Estimated by a model fitted to DFT

{"formula": "Zn(0001)/rutile-structured OsO2(110) interface", "xc": "surrogate r2SCAN+rVV10", "remark": "this method has passed no lab check, and failed one on pairs that react", "work of separation [J/m²]": 1.54}
{"formula": "UO3(100) covered by LaSF(001)", "xc": "surrogate r2SCAN+rVV10", "work of separation [J/m²]": 0.76}
{"formula": "CdP2(100) covered by Ca2Ta2O7(100)", "xc": "surrogate r2SCAN+rVV10", "work of separation [J/m²]": 0.83}
{"formula": "LaCu2(0001) covered by TiSb2(112)", "xc": "surrogate r2SCAN+rVV10", "work of separation [J/m²]": 2.02}
{"formula": "TiS2(0001) covered by PtCoO2(01-12)", "xc": "surrogate r2SCAN+rVV10", "remark": "this method failed a lab check: work of separation", "work of separation [J/m²]": 0.77}
{"formula": "Al(111) on WO3(001) (monoclinic tungsten trioxide structure)", "xc": "surrogate r2SCAN+rVV10", "remark": "this method failed a lab check: a work of adhesion's change between two substrates", "work of separation [J/m²]": 1.42}
{"formula": "Co2MnGa(110) covered by LaRu2(100)", "xc": "surrogate r2SCAN+rVV10", "work of separation [J/m²]": 3.56}
{"formula": "BaS3(100) covered by Bi2O2Se(112)", "xc": "surrogate r2SCAN+rVV10", "work of separation [J/m²]": 0.44}
{"formula": "Ni(100) covered by Ta5Si3(211)", "xc": "surrogate r2SCAN+rVV10", "work of separation [J/m²]": 4.77}
{"formula": "SiC(111)B [F-43m] covered by PtSe2(0001)", "xc": "surrogate r2SCAN+rVV10", "remark": "this method failed a lab check: work of separation", "work of separation [J/m²]": 0.75}
{"formula": "MgTe2(110) covered by NbAu2(10-11)", "xc": "surrogate r2SCAN+rVV10", "remark": "this method failed a lab check: work of separation", "work of separation [J/m²]": 1.59}
{"formula": "GaF3(0001) covered by PtCoO2(0001)", "xc": "surrogate r2SCAN+rVV10", "remark": "this method failed a lab check: work of separation", "work of separation [J/m²]": 2.43}
{"formula": "Pmmn TaNi3(001) on I41/a SrAu2O4(110)", "xc": "surrogate r2SCAN+rVV10", "remark": "this method failed a lab check: work of separation", "work of separation [J/m²]": 3.85}
{"formula": "BaSiO3(001) covered by LaPt2(111)", "xc": "surrogate r2SCAN+rVV10", "remark": "this method failed a lab check: work of separation", "work of separation [J/m²]": 1.13}
{"formula": "hexagonal GaN(0001)A covered by CoSi2(111)", "xc": "surrogate r2SCAN+rVV10", "remark": "this method failed a lab check: work of separation", "work of separation [J/m²]": 3.57}
{"formula": "Na2S(111) covered by TaB2(0001)", "xc": "surrogate r2SCAN+rVV10", "remark": "this method failed a lab check: work of separation", "work of separation [J/m²]": 0.67}
{"formula": "Zr(0001)/N-terminated TaN(10−12) (tungsten carbide type) interface", "xc": "surrogate r2SCAN+rVV10", "remark": "this method has passed no lab check, and failed one on pairs that react", "work of separation [J/m²]": 4.4}
{"formula": "Ta(110)/pseudobrookite-structured Ta3N5(110) interface", "xc": "surrogate r2SCAN+rVV10", "remark": "this method failed its lab check", "work of separation [J/m²]": 3.1}
{"formula": "I41md NbAs(001) on P4/nmm WO3(001)", "xc": "surrogate r2SCAN+rVV10", "remark": "this method failed a lab check: work of separation", "work of separation [J/m²]": 2.08}
{"formula": "K(100) covered by Ir2Si(010)", "xc": "surrogate r2SCAN+rVV10", "work of separation [J/m²]": 1.52}
{"formula": "TiAl(101)/TaN(110) (rock salt type) interface", "xc": "surrogate r2SCAN+rVV10", "remark": "this method has passed no lab check, and failed one on pairs that react", "work of separation [J/m²]": 3.81}
{"formula": "Sm2O2S(0001) covered by PdGe(111)", "xc": "surrogate r2SCAN+rVV10", "remark": "this method failed a lab check: work of separation", "work of separation [J/m²]": 1.12}
{"formula": "Ir(111)/ζ-Fe2N-structured V2C(110) interface", "xc": "surrogate r2SCAN+rVV10", "remark": "this method has passed no lab check, and failed one on pairs that react", "work of separation [J/m²]": 5.31}
{"formula": "Ni3Sn4(001) covered by LiTl(110)", "xc": "surrogate r2SCAN+rVV10", "work of separation [J/m²]": 1.39}